| crystal | symmetry | case | functional | remark | result |
|---|---|---|---|---|---|
| Be₃Co₂Ni₄P₆ | Immm, orthorhombic | (011) face | ML-DFT-r2SCAN | - | work function φ 5.00 eV |
| Sr₂BeO₃ | P-3m1, trigonal | V_{O} center, at the defect's most favorable μ limit | ML-r2SCAN with HSE06 band edges | further charges may be stable | energy of defect formation with the Fermi level at the gap centre -0.62 eV |
| interface of In₀.₅Ga₀.₅As₀.₉₃₇₅Sb₀.₀₆₂₅ with AlAs₁₋ₓSbₓ (x = 0.625) grown on In₀.₇₅Al₀.₂₅As(001) | - | - | ML-HSE06 + spin-orbit coupling | this method failed a lab check | valence band step from AlAs₀.₃₇₅Sb₀.₆₂₅ to In₀.₅Ga₀.₅As₀.₉₃₇₅Sb₀.₀₆₂₅ 0.10 eV |
| Cd₃TeO₅ | P-1, triclinic | - | ML-r2SCAN+rVV10 | without LO-TO splitting | highest-frequency Γ mode without LO–TO splitting 682 cm-1 |
| Li₂U₃N₅ | C2/m, monoclinic | - | ML-DFT-r2SCAN | - | bulk modulus K 142 GPa |
| interface of InP with InₓGa₁₋ₓAs (x = 0.375) grown on In₀.₉₃₇₅Ga₀.₀₆₂₅As(001) | - | - | ML-HSE06 + spin-orbit coupling | this method failed a lab check | valence band step from In₀.₃₇₅Ga₀.₆₂₅As to InP -0.46 eV |
| LaCo₂GeAs | I4mm, tetragonal | - | ML-DFT-r2SCAN | - | elastic shear modulus 63 GPa |
| SrCrZrN4 | P21/m | - | ML-DFT-r2SCAN | - | effective mass of a hole (m*_h) 1.55 m_0 |
| PtSn₂ on AlAs(001) | - | - | ML-r2SCAN with HSE06 band edges | this method failed a lab check | Schottky barrier Φ_n 0.98 eV |
| Sc₃InSi | Pm-3m, cubic | - | ML-DFT-r2SCAN | - | intrinsic resistivity at 300 K 50 μΩ-cm |
| LaB3O6 | C2/c | C on O's site | ML-DFT-HSE06 | further charges may be stable | E(0/1-) - E_VBM 3.36 eV |
| Pd(111) [Fm-3m] covered by La₂O₃(0001) [P-3m1] | - | - | ML-r2SCAN+rVV10 | this method failed a lab check | work of separation 1.52 J/m² |
| ordered Mg₀.₇₅Hg₀.₂₅S | Pmn2₁, orthorhombic | V_{S} center, at the defect's most favorable μ limit | ML-r2SCAN with HSE06 band edges | further charges may be stable | energy of defect formation with the Fermi level at the gap centre 2.30 eV |
| interface of GaAs₁₋ₓPₓ (x = 0.8125) with InₓGa₁₋ₓP (x = 0.125) grown on GaAs(001) | - | - | ML-HSE06 + spin-orbit coupling | this method failed a lab check | conduction band step from GaAs₀.₁₈₇₅P₀.₈₁₂₅ to In₀.₁₂₅Ga₀.₈₇₅P 0.03 eV |
| Mg₄Al₄Zn₂Ru | C2/m, monoclinic | - | ML-DFT-r2SCAN | - | Drude plasma frequency 4.26 eV |
| a-Ge₂₈Sb₁₅Te₃₃Se₂₄ (at.%) | - | - | ML-r2SCAN+rVV10 | a learned potential made the glass | Young's modulus of elasticity 22.6 GPa |
| crystalline Os gate on a-ZrO₂ | - | - | ML-DFT-r2SCAN | a learned potential made the glass; this method failed a lab check | effective work function 4.56 eV |
| a-Si₅₅S₄₅ (at.%) | - | - | ML-r2SCAN+rVV10 | a learned potential made the glass | mass density ρ_m 2.16 g/cm^3 |
| MoSi₂(110) [I4/mmm] covered by YGe₃(021) [Cmcm] | - | - | ML-r2SCAN+rVV10 | this method failed a lab check | work of separation 2.22 J/m² |
| Ba4Al6O12S | I-43m | at 300 K | ML-DFT-r2SCAN | - | lattice thermal conductivity without isotope scattering 1.90 W/(m K) |
| monoclinic potassium dihydrogen phosphate | P2₁, monoclinic | (10-1) face | ML-DFT-r2SCAN | - | surface energy σ 0.27 J/m² |
| crystalline HfAlN₂ gate on a-Al₂O₃ | - | - | ML-DFT-r2SCAN | a learned potential made the glass | unrelaxed W_ad 2.59 J/m² |
| a-Ga₆Si₁₁Se₈₃ (at.%) | - | - | ML-r2SCAN+D3 | a learned potential made the glass | formation energy -0.16 eV atom⁻¹ |
| Al0.875Ga0.125As/AlAs0.125P0.875 on Si(110) | - | - | ML-HSE06 + spin-orbit coupling | this method failed a lab check | valence band step from AlAs₀.₁₂₅P₀.₈₇₅ to Al₀.₈₇₅Ga₀.₁₂₅As 0.68 eV |
| LaPd₅ on β-Ga₂O₃(-201) | - | - | ML-DFT-r2SCAN | - | interfacial energy -0.12 J/m² |
| Y₂ZrSmB₅ | R3m, rhombohedral | (01-15) face | ML-DFT-r2SCAN | - | surface energy σ 1.54 J/m² |
| ZnO₂H₂(010) [P2₁2₁2₁] covered by Ti₃Se₄(11-20) [P6₃/m] | - | - | ML-r2SCAN+rVV10 | this method failed a lab check | work of separation 0.98 J/m² |
| amorphous Nb43Se10Te17S30 | - | - | ML-r2SCAN with HSE06's shift | a learned potential made the glass; this method failed a lab check | estimated Tauc optical gap 1.91 eV |
| ZrTe₂–1L PtTe₂ interface | - | - | ML-r2SCAN+rVV10 with HSE06 band edges | this method failed a lab check | Schottky barrier Φ_n 0.88 eV |
| monolayer HfS2 on AuIn2(111) | - | - | ML-r2SCAN+rVV10 | - | work per unit area to rigidly separate the interface 0.50 J/m² |
| bilayer of MgGa₂Te₄ | - | - | ML-r2SCAN+rVV10 | this method failed a lab check | work of separation 0.243 J/m² |
| yttrium sulfate (Y₂(SO₄)₃) | R-3c, rhombohedral | - | ML-DFT-r2SCAN | - | electronic contribution to the dielectric constant 2.31 |